BaLu2Te4 (No. 62) | ML-r²SCAN (remark: without LO-TO splitting) | highest optical phonon frequency at Γ 164 1/cm
Ca2MnSbO6 (No. 11) | ML-r2SCAN+U (remark: without LO-TO splitting) | highest optical phonon frequency at Γ 750 1/cm
Sm2AlInO6 (R3c) | ML-r²SCAN (remark: without LO-TO splitting) | highest optical phonon frequency at Γ 708 1/cm
BaBePH (No. 156) | ML-r²SCAN (remark: without LO-TO splitting) | highest optical phonon frequency at Γ 1364 1/cm
SrGdYBi3O10 (P1) | ML-r²SCAN (remark: without LO-TO splitting) | highest optical phonon frequency at Γ 595 1/cm
LuSc3O6 (No. 206) | ML-r2SCAN+rVV10 (remark: without LO-TO splitting) | highest optical phonon frequency at Γ 664 1/cm
CaGa2Sb2O7 (No. 2) | ML-HSE06 (remark: without LO-TO splitting) | highest optical phonon frequency at Γ 863 1/cm
Zn5(BO3)3F (No. 8) | ML-r²SCAN (remark: without LO-TO splitting) | highest optical phonon frequency at Γ 1371 1/cm